Surrogate-model predictions

A molybdenum dopant on a zinc site adjacent to a copper dopant on a zinc site in wurtzite ZnO was studied in ML-predicted HSE06, where its binding energy (positive if they attract) (Fermi level at mid-gap) equals 0.22 eV. Sodium at an interstitial site adjacent to a manganese dopant on a hafnium site in monoclinic HfO$_{2}$ was studied in surrogate HSE06, where its binding energy (positive if they attract) (between neutral defects) equals 4.41 eV. Within ML-estimated HSE06, Ca on B's site next to O on N's site in BN (space group F-43m) is found to have a binding energy (positive if they attract) (Ca_B(-1) + O_N(0) → Ca_B–O_N(-1)) of 2.24 eV. Within ML-predicted HSE06, beryllium at an interstitial site adjacent to a chlorine dopant on a carbon site in 4H-SiC (space group No. 186) is found to have a binding energy (positive if they attract) (Cl_C(+3) + Be_i(+2) → Cl_C–Be_i(+5)) of -2.45 eV. A magnesium dopant on a zirconium site adjacent to a calcium dopant on a zirconium site in monoclinic ZrO$_{2}$ was studied in surrogate HSE06, where its binding energy (positive if they attract) (Ca_Zr(-2) + Mg_Zr(0) → Ca_Zr–Mg_Zr(-2)) equals 0.81 eV. Within ML-estimated HSE06, a beryllium dopant on an aluminum site adjacent to an arsenic dopant on a nitrogen site in wurtzite AlN (space group No. 186) is found to have a binding energy (positive if they attract) (As_N(+3) + Be_Al(0) → As_N–Be_Al(+3)) of 2.83 eV. Within ML-HSE06, a silicon dopant on a gallium site adjacent to an iron dopant on a zinc site in InGaZnO$_{4}$ (space group No. 10) (ordered mixed crystal) is found to have a binding energy (positive if they attract) (Fermi level at the valence band's top) of -0.31 eV. Within estimated HSE06, I on As's site next to Se on As's site in zinc-blende GaAs (space group F-43m) is found to have a binding energy (positive if they attract) (I_As(0) + Se_As(+1) → I_As–Se_As(+1)) of 0.08 eV. Within ML-predicted HSE06, a niobium dopant on a silicon site adjacent to a magnesium dopant on a silicon site in low quartz (SiO$_{2}$) is found to have a binding energy (positive if they attract) (Mg_Si(-1) + Nb_Si(+1) → Mg_Si–Nb_Si(0)) of 1.81 eV. An antimony substitutional adjacent to a nitrogen substitutional in diamond (C) was studied in ML-HSE06, where its binding energy (positive if they attract) (Fermi level at mid-gap) equals 0.31 eV. Cu on Hf's site next to Mn on Hf's site in HfZrO4 (space group Pc) (an ordered alloy) was studied in ML-HSE06, where its binding energy (positive if they attract) (Cu_Hf(+1) + Mn_Hf(+2) → Cu_Hf–Mn_Hf(+3)) equals 0.32 eV. An antimony dopant on a tin site adjacent to a lithium dopant on a tin site in tetragonal rutile SnO$_{2}$ was studied in surrogate HSE06, where its binding energy (positive if they attract) (Li_Sn(-1) + Sb_Sn(+1) → Li_Sn–Sb_Sn(0)) equals 0.77 eV. Within ML-HSE06, a molybdenum dopant on a gallium site adjacent to a calcium dopant on a gallium site in β-Ga$_{2}$O$_{3}$ is found to have a binding energy (positive if they attract) (Fermi level at mid-gap) of 0.88 eV. A monovacancy adjacent to a germanium substitutional in diamond cubic Si was studied in estimated HSE06, where its binding energy (positive if they attract) (Ge_Si(0) + v_Si(-1) → Ge_Si–v_Si(-1)) equals 0.44 eV. Within ML-estimated HSE06, In on Ge's site next to Te on Ge's site in diamond-cubic Ge (space group Fd-3m) is found to have a binding energy (positive if they attract) (In_Ge(-1) + Te_Ge(+2) → In_Ge–Te_Ge(+1)) of 0.89 eV. Within ML-predicted HSE06, a zirconium dopant on a gallium site adjacent to a phosphorus dopant on a nitrogen site in wurtzite GaN (space group No. 186) is found to have a binding energy (positive if they attract) (P_N(0) + Zr_Ga(+1) → P_N–Zr_Ga(+1)) of -0.21 eV.